These calculated values have been blurred a little, so none is exact

approximate HSE06 predicts that C on Si's site next to P on Si's site in beta-Si3N4 has a binding energy of the neutral pair of 2.23 eV.
approximate HSE06 predicts that C on O's site next to a vacancy of O in α-Al2O3 (remark: the host may rearrange around C_O–v_O(-2)) has a binding energy associated with C_O(-2) + v_O(0) → C_O–v_O(-2) of 0.75 eV.
approximate HSE06 predicts that a vacancy on the Ga sublattice as a nearest neighbour of Mg substituting for Ga in zinc-blende GaAs (remark: Mg_Ga–v_Ga can rearrange into a lower defect) has a thermodynamic -3/-4 level above the valence band of 1.4 eV.
approximate HSE06 predicts that the first-neighbour pair formed by substitutional Y on the Zr site and the Ti_Hf substitutional defect in Hf0.5Zr0.5O2 in hafnia's polar orthorhombic form, with Hf and Zr in alternate (001) planes (remark: the host may rearrange around Ti_Hf–Y_Zr(+1)) has a defect-pair binding energy for Ti_Hf(+1) + Y_Zr(0) → Ti_Hf–Y_Zr(+1) of 0.49 eV.
approximate HSE06 gives Pt on Si's site next to Se on Si's site in diamond cubic Si [Fd-3m] a binding energy (attraction positive) for Pt_Si(0) + Se_Si(+1) → Pt_Si–Se_Si(+1) of 1.3 eV.
approximate HSE06 gives C on O's site next to a vacancy of O in polar orthorhombic HfO2 a +2/0 level, VBM-referenced of 2.99 eV.
approximate HSE06 predicts that fluorine substituting for oxygen next to zirconium at a scandium site in cubic Sc2O3 [Ia-3] has a binding energy for F_O(0) + Zr_Sc(-1) → F_O–Zr_Sc(-1) of 0.43 eV.
approximate HSE06 predicts that the Sc_Si-V_Si complex in 4H-SiC (remark: Sc_Si–v_Si(-2) can rearrange into a lower defect; Sc_Si–v_Si can rearrange into a lower defect; v_Si can rearrange into a lower defect) has an energy released by the reaction Sc_Si(-1) + v_Si(-1) → Sc_Si–v_Si(-2) of -0.52 eV.
approximate HSE06 predicts that Al on Ga's site next to F on O's site in β-Ga2O3 [C2/m] has a binding energy with the Fermi level at the conduction band's bottom of -0.26 eV.
approximate HSE06 predicts that the B_Si-N_O pair in hafnon, HfSiO4 has a binding energy of the complex formed via B_Si(-1) + N_O(-1) → B_Si–N_O(-2) of -0.61 eV.
approximate HSE06 gives the nearest-neighbour configuration of Fe substituting for Ga and Sc substituting for Ga in wurtzite GaN a binding energy for E_F pinned at mid-gap of 0.18 eV.